Estimates, from a fitted model

Columns: ML-estimated Debye temperature [K]; ML-estimated bulk modulus [GPa]
TaBaO₂: 330 144
Tb3Ge5Pd6: 281 120
tetragonal Mo₄Ga₂₀.₆₆S₀.₃₄ (#87): 267 85
TaAlAu2: 183 184
Cu₀.₄Pd₃.₆: 287 186
BPrV4: 356 125
MgTiNi₂V₂: 402 143
Y₀.₀₃Sc₀.₉₇GaPt: 270 136